## SrSi2Sb4S2O9 [Pnma], temperature: 300
ML-r2SCAN+rVV10 results
mean κ_lat at room temperature with no phonon–isotope scattering (r2SCAN phonon BTE): 1.22 W/mK

## Be1 Cd4 Te5 [#82]
ML-r2SCAN+rVV10 results
mean κ_lat at room temperature with no phonon–isotope scattering (r2SCAN phonon BTE): 3.9 W/mK

## AgGaS2 [I-42d]
ML-r2SCAN meta-GGA results
mean κ_lat at room temperature with no phonon–isotope scattering (r2SCAN phonon BTE): 0.99 W/mK

## Rb2LiTlFe2O6 [R-3m]
ML-r2SCAN meta-GGA results
mean κ_lat at room temperature with no phonon–isotope scattering (r2SCAN phonon BTE): 3.6 W/mK